Properties predicted by machine learning for materials that may not exist.

ML-DFT (r2SCAN) gives amorphous Mg62Si32Sc6 oxide (remark: a learned potential made the glass) a formation energy of -3.0 eV/atom.
ML-r2SCAN+D3 predicts that non-crystalline Ga₇Ge₃₀Te₁₄Se₄₉ (at.%) (remark: a learned potential made the glass) has a formation energy of -0.2 eV/atom.
ML-DFT (r2SCAN) gives non-crystalline (SiO₂)₀.₆₂₃(La₂O₃)₀.₁₉₈(MgO)₀.₁₈ (remark: a learned potential made the glass) a formation energy of -3.2 eV/atom.
ML-DFT (r2SCAN) predicts that non-crystalline Al₀.₅₂Si₀.₄₈O₁.₀₂N₀.₄₈ (remark: a learned potential made the glass) has a formation energy of -2.3 eV/atom.
ML-r2SCAN+D3 gives non-crystalline Ga₁₈Ge₁₁Te₇S₆₄ (at.%) (remark: a learned potential made the glass) a formation energy of -0.4 eV/atom.
ML-DFT (r2SCAN) gives non-crystalline Ge₀.₈₃Ta₀.₁Sc₀.₀₇O₁.₈₇N₀.₁ (remark: a learned potential made the glass) a formation energy of -2.2 eV/atom.
ML-DFT (r2SCAN) gives non-crystalline Si₀.₄₆Al₀.₃₆Sc₀.₁₈O₁.₀₅N₀.₄₅ (remark: a learned potential made the glass) a formation energy of -2.5 eV/atom.
ML-r2SCAN+D3 predicts that non-crystalline Ga₂₇Al₈S₆₅ (at.%) (remark: a learned potential made the glass) has a formation energy of -0.7 eV/atom.